A fitted model's guesses for possibly hypothetical materials (not simulated directly):

With ML-r2SCAN, we obtain for ZnIr5In (P4/mmm) a plasmonic quality −ε1/ε2 at 633 nm of 0.5.
Calculations on Hf3S (Cmcm) with ML-r2SCAN yield a plasmonic quality −ε1/ε2 at 633 nm of 0.0.